Crystal; Method; Remark; n-type Schottky barrier [eV]
Mg(0001) on a Sr₂ZnN₂(001) substrate; ML-r²SCAN+rVV10 with HSE06 band edges; this method failed a lab check; 0.70
Fm-3m ScB12(110) on Fm-3m GeTe(100), fit 2; ML-r²SCAN+rVV10 with HSE06 band edges; this method failed a lab check; 0.47
Im-3m Na(100) on F-43m ZnS(110); ML-r²SCAN+rVV10 with HSE06 band edges; this method failed a lab check; 0.94
hexagonal La(0001) on a Dy₂O₃(110) substrate; ML-r²SCAN+rVV10 with HSE06 band edges; "this method failed a lab check; 4f levels left out"; 0.94
VB(010) on a Bi₂Te₃(0001) substrate; ML-r²SCAN+rVV10 with HSE06 band edges; this method failed a lab check; -0.66
Pt(100) on a Cu₃NbS₄(100) substrate, lattice match 4; ML-r²SCAN+rVV10 with HSE06 band edges; this method failed a lab check; 1.08
Nb₅N₆(101̄0) on an InSiTe₃(0001) substrate; ML-r²SCAN+rVV10 with HSE06 band edges; this method failed a lab check; 0.06
Cu₃Au(110) on a 6H SiC(0001)B substrate; ML-r²SCAN+rVV10 with HSE06 band edges; this method failed a lab check; 1.35
Sr₂Nb₅O₉(001) on a BaSrTi₂O₆(100) [perovskite (110)] substrate; ML-r²SCAN+rVV10 with HSE06 band edges; this method failed a lab check; 0.10
P-6m2 MoP(0001) on C2/c Y2MoO6(110); ML-r²SCAN+rVV10 with HSE06 band edges; this method failed a lab check; 0.45
Au(110) on a Li₂O(111) substrate; ML-r²SCAN+rVV10 with HSE06 band edges; this method failed a lab check; 4.61
P63/mmc Co(10-11) on P63/mmc Mg3BN3(10-10); ML-r²SCAN+rVV10 with HSE06 band edges; this method failed a lab check; 1.05
α-W(110) on an InSe(0001) [P6₃/mmc] substrate; ML-r²SCAN+rVV10 with HSE06 band edges; this method failed a lab check; 0.61
Pm-3m ScRh3(111) on P63/mmc WS2(0001); ML-r²SCAN+rVV10 with HSE06 band edges; this method failed a lab check; 0.56
P63/mmc Ti2AlN(0001) on I4/mmm BaO2(001); ML-r²SCAN+rVV10 with HSE06 band edges; this method failed a lab check; 2.34
I-43m Pd16S7(110) on Pnma LaYO3(100); ML-r²SCAN+rVV10 with HSE06 band edges; this method failed a lab check; 3.76
ZrGe₂(010) on an AlAs(110) substrate; ML-r²SCAN+rVV10 with HSE06 band edges; this method failed a lab check; 0.95
MgAu(111) on a CaMg₂Sb₂(0001) substrate; ML-r²SCAN+rVV10 with HSE06 band edges; this method failed a lab check; 0.80
Ti(0001) on a Ba₂ZrS₄(001) substrate; ML-r²SCAN+rVV10 with HSE06 band edges; this method failed a lab check; -1.07
Mn₂Au(001) on a Ba₃SiO₅(001) substrate; ML-r²SCAN+rVV10 with HSE06 band edges; this method failed a lab check; 2.76
PrHg(100) on an InGa₃N₄(010) [wurtzite (11-20)] substrate; ML-r²SCAN+rVV10 with HSE06 band edges; "this method failed a lab check; 4f levels left out"; 0.41
Ni₃Se₂(011̄2) on an As₂Te₃(001) substrate; ML-r²SCAN+rVV10 with HSE06 band edges; this method failed a lab check; 0.33
P4/mmm NbRu(101) on P42/mnm TiO2(100), fit 3; ML-r²SCAN+rVV10 with HSE06 band edges; this method failed a lab check; 0.49
Nb₃Ge(111) on a NiO(100) substrate; ML-r²SCAN+rVV10 with HSE06 band edges; this method failed a lab check; 2.36
NbIr(100) on a Zn₃Mo₂O₉(001) substrate; ML-r²SCAN+rVV10 with HSE06 band edges; this method failed a lab check; 1.04
NbIr(101) on a SrZnO₂(101) substrate, lattice match 2; ML-r²SCAN+rVV10 with HSE06 band edges; this method failed a lab check; 0.61
WB(001) on a GaSb(111)B substrate, lattice match 2; ML-r²SCAN+rVV10 with HSE06 band edges; this method failed a lab check; 0.57
P4132 Nb3Al2C(110) on P213 RuSi(110); ML-r²SCAN+rVV10 with HSE06 band edges; this method failed a lab check; 0.43
Cu(110) on a TiS₂(0001) substrate; ML-r²SCAN+rVV10 with HSE06 band edges; this method failed a lab check; 0.22
hexagonal La(0001) on a La₂O₂Te(101) substrate; ML-r²SCAN+rVV10 with HSE06 band edges; this method failed a lab check; 0.58
Nb₃Pt(110) on a LaP(100) substrate; ML-r²SCAN+rVV10 with HSE06 band edges; this method failed a lab check; -0.42
PdHg(101) on a BaTiF₆(112̄0) substrate; ML-r²SCAN+rVV10 with HSE06 band edges; this method failed a lab check; 0.74